Estimates, from a fitted model

# ML-estimated Debye temperature [K]; ML-estimated thermal conductivity [W/(m K)]
Hg2Ru2Se7: 188 1.4
In2H2MoSe2O11: 288 1.5
FeAs1.4Se0.6: 470 7.2
Ca3ZnPtO6: 438 1.8
Ba0.1Eu1.9Sn5Ni2: 216 13
Pt0.9Ag0.1P: 251 9
SiAsS3: 216 2.5
HfGaPt: 280 5.3